Estimates from a network trained on simulations for materials that may not exist (not simulated directly)

When O3 Pb2 [Pmn2_1, No. 31] is calculated with ML-r²SCAN, the hole effective mass is 1.82 m_0.
We ran ML-r2SCAN+rVV10 on As2 In1 Mg1 Rb1 [C2/m, No. 12] and found that its hole effective mass is 0.90 m_0.
We ran ML-r2SCAN+rVV10 on Hg1 Li2 Se4 Si1 [I-42m, No. 121] and found that its hole effective mass is 1.00 m_0.
We ran ML-r²SCAN on Ca1 Cu2 O4 [Cm, No. 8] and found that its hole effective mass is 5.5 m_0.